Source of all values: a machine-learned model estimating the named method's output, not calculations or measurements. Some random noise has been added.

When the Hf(0001)/LiCl(001) stack with sulfur at an areal density of 3.1 nm^-2 between the layers (remark: not checked against measurements) is treated with surrogate DFT (r2SCAN), the interfacial work of separation (both surfaces relaxed, impurity retained by the one that binds it more strongly) is about 0.49 J/m².
Within the surrogate r²SCAN+rVV10 approximation, the impurity-modified work of separation for an interface holding 1.1e15 boron atoms per square centimetre between Cu(111) and MoO2(100) (remark: this method has passed no lab check, and failed one on pairs that react) takes the value about 2.4 J/m².
Note that the surrogate r²SCAN+rVV10 relaxed separation work (lower of the values for leaving the impurity on the film or on the substrate) for α-cristobalite-structured SiO2(111) coated with Sn(100), with oxygen at a coverage of 1.17 ML at the boundary (remark: this method failed a lab check: a work of adhesion's change between two substrates) is about 0.5 J/m².
What does surrogate DFT (r2SCAN) give for the relaxed work of separation of Ta(110) on C-terminated Ti3AlC(111) with 5.0 sulfur atoms per square nanometre between them (remark: not checked against measurements)? 2.7 J/m².
For Ni(111) on polar orthorhombic hafnia-structured ZrO2(100) with 7.8e14 sulfur atoms per square centimetre trapped beneath the film (remark: this method failed a lab check: a work of adhesion's change between two substrates), we find the surrogate r²SCAN+rVV10 film-substrate work of separation (including relaxation, with the impurity remaining on the surface where it is more stable) to be about 0.3 J/m².
